Please note that all values here are machine-learned estimates of the indicated method's results, not actual calculations or measurements. Some random noise has been added.

Question: For the nearest-neighbour configuration of Br occupying one C site and an interstitial vanadium atom in 3C-SiC, what is the neutral binding energy (referenced to the two isolated neutral defects, positive if pairing is favoured) in surrogate HSE06? Answer: about 0.2 eV.
Result for the S interstitial adjacent to Pd at a site normally held by Zn in ZnTe (remark: all defects neutral), surrogate HSE06 level, pair binding energy: 2.0 eV.
Checked the surrogate HSE06 neutral complex binding energy for the nearest-neighbour configuration of one Ge atom in place of a host Ga atom and substitutional Cl on the As site in In0.5Ga0.5As, with In and Ga in alternate (001) planes (the real alloy is mostly random) and got about 0.27 eV.
For the binding energy (drop in energy from two distant neutral defects to one neutral pair) for In at a site normally held by Al immediately neighbouring P occupying one Al site in α-Al2O3, the surrogate HSE06 value is 1.1 eV.
Using surrogate HSE06, we find that the pair binding energy (energy of the isolated neutral defects minus that of the neutral pair) for zinc-blende GaAs containing a vacancy on the Ga sublattice and Sr substituting for Ga as nearest neighbours is 1.29 eV.
With surrogate HSE06, the binding energy (cost of moving the two defects far apart, all species neutral) for Si on the Ge sublattice and S at a site normally held by O on neighbouring sites in rutile GeO2 is 0.9 eV.
Modelling the nearest-neighbour configuration of a vacancy left by a missing S atom and Mo at an interstitial site in MoS2 (P63/mmc) with surrogate HSE06, one finds that the pairing energy (isolated neutral defects minus neutral pair, positive if bound) is 1.8 eV.
Note on a pair of adjacent defects in bulk 2H-MoS2 comprising interstitial O and substitutional Ca on the Mo site: binding energy (neutral pair relative to its separate neutral parts, positive if bound) with surrogate HSE06 is 0.40 eV.
Surrogate HSE06 predicts the binding energy for substitutional Pt on the B site in the first coordination shell of substitutional F on the As site in zinc-blende BAs (remark: all defects neutral) to be 2.6 eV.
In surrogate HSE06, the neutral-state binding energy associated with Li occupying one Zn site and an interstitial Zr atom in adjacent positions in the ZnO (P63mc) lattice is 4.69 eV.
This section concerns the first-neighbour pair formed by one Au atom in an interstitial position and interstitial Au in MgO (Fm-3m), whose complex binding energy (sum of the two neutral formation energies minus that of the neutral pair) in surrogate HSE06 is about 1.97 eV.
Using surrogate HSE06, we find that the binding energy (energy released when two neutral defects form a neutral pair) for the S vacancy directly beside a single Al interstitial in bulk 2H-MoS2 is 1.5 eV.
The pair binding strength (energy by which the neutral pair lies below its separate neutral constituents) for an interstitial N atom adjacent to the As-on-O substitution in hafnon, HfSiO4, according to surrogate HSE06, is about 2.16 eV.
For a pair of adjacent defects in hafnon, HfSiO4 comprising a vacancy left by a missing O atom and a single Pt interstitial, the surrogate HSE06 neutral-state binding energy is 5.0 eV.
Here the binding energy (energy released when two neutral defects form a neutral pair) for the 1NN complex of an empty O lattice site with Ga on the Be sublattice in BeO (P63mc) is given by surrogate HSE06 as 1.15 eV.
Surrogate HSE06 | one As atom in place of a host B atom and an interstitial Cl atom on neighbouring sites in cubic BN (remark: all defects neutral) | defect-defect binding energy | about 3.4 eV
Using surrogate HSE06, we find that the binding energy (cost of moving the two defects far apart, all species neutral) for B at an interstitial site and Hf at a site normally held by Ti side by side in TiO2 (P42/mnm) is about 1.0 eV.
